Q: What does ML-r²SCAN+U on a learned potential's paths give for oxygen vacancy (Va_O) diffusion in iron vanadium oxide FeV2O6 in Pbcn, no. 60 (ion charge: -2, path: the easiest)?
A: The diffusion barrier is 0.71 eV.

Q: What does ML-r²SCAN on a learned potential's paths give for zirconium vacancy (Va_Zr) diffusion in gallium zirconium molybdenum oxide GaZrMoO6 in P4_2nm, no. 102 (ion charge: 3, path: the easiest)?
A: The diffusion barrier is 2.37 eV.

Q: What does ML-HSE06 on a learned potential's paths give for O migration by the vacancy mechanism in Y2Ru2O7 in Fd-3m (charge: -2, path: the easiest)?
A: The diffusion barrier is 0.72 eV.

Task: estimate the ML-r²SCAN on a learned potential's paths result for oxygen interstitial migration in zirconium hafnium oxide Zr2HfO in P6_3/mmc, no. 194 (path: the easiest).
Answer: diffusion barrier 1.83 eV